Estimated by a model fitted to DFT

## polar orthorhombic HfO2, As_Hf-Lu_Hf complex
ML-HSE06 results
remark: shallow levels aren't counted
energy of the -2/-4 transition below the conduction band bottom: 1.08 eV